According to ML-r2SCAN+D3, amorphous Sb21Ge9Si11Te59 (remark: a learned potential made the glass) has a ΔEf of 0.02 eV atom⁻¹.
At the ML-HSE06 level, interstitial Ni in Ni2P2O7 in Fdd2 (remark: further charges may be stable) shows a transition level ε(1+/0) measured from the VBM of 3.74 eV.
According to ML-r²SCAN, BaPd₄In₆ in I4̄2m has a formation energy of -0.57 eV atom⁻¹.
According to ML-r2SCAN+rVV10, NaRhH₂Cl₈ in P1̄ has a predicted Eg of 0.50 eV.